Crystal; Symmetry; Case; Theory; Remark; Result
trigonal ordered Rb1.5K0.5MoO4; #164; -; ML-r²SCAN; -; elastic stiffness C12 19 GPa
Zn(SH)2; P212121; at 300 K; ML-r²SCAN; -; phonon frequency below which 50% of the heat is carried 36.3 cm^-1
Na2SO4; Imm2; -; ML-r²SCAN; -; frequency of the highest longitudinal optical (LO) mode at the Γ point 1231 cm^-1
tetragonal Sr2CuGa3Ru4; #115; -; ML-r²SCAN; -; elastic stiffness C66 36.7 GPa
orthorhombic Rb5Na5LaBiS8; #16; -; ML-r2SCAN shifted to the HSE06 gap; -; direct absorption onset at α = 10 μm⁻¹ 3.46 eV
tetragonal Cs6SBr2Cl2; #130; -; ML-r2SCAN+rVV10; -; predicted electronic band gap Eg with SOC included 2.02 eV
Sn(100) in contact with zinc blende-type BN(110); -; -; ML-r2SCAN+rVV10; this method failed a lab check; metal–substrate work of adhesion Wa (not exceeding 2σ_metal) 0.489 J/m²
AlZn2Ag9; I-4m2; -; ML-r²SCAN; -; highest phonon frequency ω_max 227 cm^-1
N15H22O3; P1; -; ML-r2SCAN+rVV10; -; E(VB) − E(VB−1) 0.226 eV
tetragonal Ag2MgBr4; #139; -; ML-r²SCAN; -; elastic stiffness C66 10.5 GPa
orthorhombic SrIr2Au3; #63; -; ML-r²SCAN; -; energy of the lowest plasmon mode 11.8 eV
trigonal CaBrCl; #156; -; ML-r2SCAN+rVV10 shifted to the HSE06 gap; -; birefringence Δn at long wavelengths 0.031